Estimates, from a fitted model

For each compound: ML-estimated volume per atom [Å³]; ML-estimated bulk modulus [GPa]; ML-estimated thermal conductivity [W/m·K]
Tm2CuGe4O12 12.96 100 3.81
CrH6B6S2N4 11.38 23 5.4
C2FNOTe 18.41 9 1.96
TlCrN2 13.80 100 8.5
Pr3Co29Si4C10 10.94 200 4.39
BaNaO9Ta3 13.45 120 1.77
HgGe2N2 16.51 66 8.2
Tb5C2I9 34.1 25 0.94
Na1.8AlMgAg0.2F7 11.99 67 2.41
BiGeO5Y 13.85 100 2.01
Co2BHO4 9.40 100 3.31
Ge2Y2CoMo2O12 12.01 140 2.80
CaAg5 20.1 76 107
TaH5C2SeCl5 17.67 10 1.17
Rb2TiBr2Cl4 29.1 15 0.58
KTe2 37.9 15 0.81
K2Tl2TeS5 28.3 20 0.51
Rb2GdWPO8 16.38 59 1.31
SrAs2S18N12O6F12 18.52 11 1.31
V3Pb5IO12 16.46 44 0.93
YH10SN2Cl5 14.20 17 0.99
K2LiTeH3S6 21.7 16 0.75
Sc2Pd5GaB2 (P4/mbm) 13.77 170 18.0
SiPd4Pt3 14.55 220 42.0
Li2Mg2CuH6 9.57 42 3.35
Sm4GaPS9 21.9 65 0.90
Ba6H4NTe2 (P-1) 28.8 26 1.11
BH2P3N2Rh11 11.58 230 16.2
Mn2Zn 13.74 110 20.2
Ag2MoW4O12 (C2/c) 12.04 150 2.46
Ni2CaCu2EuO6 11.31 140 3.06
YRh2In 17.94 140 56